Estimates from a network trained on simulations for real and hypothetical materials (not simulated directly):

Q: What does ML-r²SCAN+U+rVV10 give for PbMnCl6 (lead manganese chloride) (space group C2/c, #15) (remark: without LO-TO splitting)?
A: The top optical phonon is 328 cm⁻¹.

Q: What does ML-DFT (r2SCAN) give for BiCuPtS3 (space group P212121) (remark: without LO-TO splitting)?
A: The top optical phonon is 364 cm⁻¹.

Task: estimate the ML-DFT (r2SCAN) result for ZnS2 (zinc sulfide) (space group P-1, #2) (remark: without LO-TO splitting).
Answer: top optical phonon 500 cm⁻¹

Task: estimate the ML-DFT (r2SCAN) result for Lu2O4 (space group C2/m, #12) (remark: without LO-TO splitting).
Answer: top optical phonon 908 cm⁻¹